Output of a DFT surrogate for materials that may not exist:

BaMg₃Sc₃Zn₂Ni [P3m1] / ML-DFT (r2SCAN) / shear modulus 23 GPa
SrCu₈Zn₄ [I4/mmm] / ML-DFT (r2SCAN) / shear modulus 34 GPa
Hf3Mg3Ga10N16 [R32] / ML-DFT (r2SCAN) / shear modulus 94 GPa
Ba₂Si₃Ge₂PtO₁₃ [P2/c] / ML-r2SCAN+rVV10 / shear modulus 36 GPa
Nb₄Cr₃Ru [Pmmm] / ML-DFT (r2SCAN) / shear modulus 80 GPa
CsLaSe₂ [R-3m] / ML-DFT (r2SCAN) / shear modulus 19 GPa
potassium hexabromotitanate(IV) [Fm-3m] / ML-r2SCAN+rVV10 / shear modulus 9 GPa
Ca₇Au(O₂)₈ [P1] / ML-DFT (r2SCAN) / shear modulus 40 GPa